Within ML-DFT (r2SCAN), LiNdO2 (I4_1/amd, No. 141) is found to have an electronic polarisability of 6.26 Å³ per formula unit.
Within ML-DFT (r2SCAN), SrNiCuSi (R3m) is found to have a states at Fermi level of 0.409 per eV per atom.
LaO8RbS2 (P4/n, No. 85) (at 300 K) was studied in ML-DFT (r2SCAN), where its lattice thermal conductivity equals 1.48 W/(m K).
OSe3Sr4 (R-3m, No. 166) was studied in ML-r2SCAN+rVV10, where its vibrational free energy (1000 K) equals -438 meV/atom.
the cubic ScAs(100)/hexagonal AlN(11-20) interface was studied in ML-r2SCAN+rVV10 with HSE06 band edges (remark: this method failed a lab check), where its hole barrier equals 2.96 eV.
Fe8Nb2Sc3Zn2 (I-4, No. 82) was studied in ML-DFT (r2SCAN), where its size of the spin polarisation at Fermi level equals 10.3 %.
amorphous (TiO2)0.483(ZrO2)0.368(K2O)0.149 was studied in ML-r2SCAN with HSE06's shift (remark: a learned potential made the glass; this method failed a lab check), where its refractive index at 633 nm equals 2.072.
Mg4MnO8Ti (P2/m, No. 10) was studied in ML-r2SCAN+U, where its largest atomic moment equals 2.65 μB.